- rhombohedral Ga4 Ni2 Rh1 Sr1 (space group R-3m, rhombohedral): ML-r2SCAN meta-GGA reflectivity for light of wavelength 550 nm 49.8 %